Estimated by a model fitted to DFT

Task: estimate the surrogate HSE06 result for an extra Cr atom between lattice sites paired with Ag on the In sublattice at nearest-neighbour distance in InGaZnO4 [P2/m] (an ordered alloy).
Answer: energy lowering upon pairing, Ag_In(-2) + Cr_i(+1) → Ag_In–Cr_i(-1) 1.47 eV